Estimates for ideal, clean interfaces

| Compound | Theory | Remark | Work of interfacial separation [J/m²] |
|---|---|---|---|
| hexagonal magnesium(10-11) with a fcc lead(111) overlayer | ML-predicted r2SCAN+rVV10 | - | 1.26 |
| Fm-3m NdTe(100) on I-4 ZnIn2Te4(100) | ML-predicted r2SCAN+rVV10 | this method failed a lab check: work of separation | 0.63 |